Q: What does ML-r2SCAN give for CaO8TeZr2 (P2_1, monoclinic)?
A: The lattice contribution to the thermal conductivity at 300 K (directional average, single isotope per element, r2SCAN + BTE) is 4.7 W m⁻¹ K⁻¹.

Task: estimate the ML model of a learned potential result for amorphous 42.3Al2O3·54SiO2·3.6Sc2O3.
Answer: mass density ρm 2.64 g/cm3

Q: What does ML-r2SCAN give for P2SrZr (R-3m, rhombohedral)?
A: The Drude plasma energy ħΩ_p is 1.85 eV.

Q: What does ML-r²SCAN with HSE06 band edges give for a film of V3Pt on AlN(0001) (remark: this method failed a lab check)?
A: The electron injection barrier is 2.61 eV.